Wherever a method is named below, the value is a machine-learned estimate of what it would give, not a calculation or measurement. Some random noise has been added.

Applied to substitutional Sr adjacent to substitutional O in Ge, estimated HSE06 gives the binding energy (positive if they attract) (between neutral defects) as 3.33 eV.
Estimated HSE06 capture energy (drop in energy on adding one neutral interstitial to the neutral cluster) for one Nb atom in an interstitial position attached to a complex of one vacancy and three Al on adjoining lattice sites in α-germanium: 2.17 eV.
Here the E$_{b}$ for neutral pair from neutral constituents (> 0 is attractive) for As on Si's site next to interstitial Nb in diamond cubic Si (Fd-3m) is given by estimated HSE06 as about 0.31 eV.
The predicted binding energy (neutral defects, > 0 is attractive) for the gold interstitial adjacent to the platinum interstitial in zinc-blende SiGe (an ordered alloy), using estimated HSE06, is 1.8 eV.
Here the sequential binding energy (energy with which the preformed neutral cluster holds one further neutral interstitial) for diamond cubic silicon containing interstitial Hf attached to a dopant-vacancy complex of composition In4V is given by estimated HSE06 as about 1.01 eV.
If you need the interstitial binding energy (relative to the existing neutral cluster and a distant neutral interstitial, positive if bound) for the complex formed when a single vanadium interstitial joins a vacant site bordered by one Al in substitutional positions in Si-I, estimated HSE06 gives 2.34 eV.
This section concerns an extra Li atom between lattice sites trapped by a complex of one vacancy and three S on adjoining lattice sites in silicon, whose neutral-interstitial binding energy in estimated HSE06 is 1.72 eV.
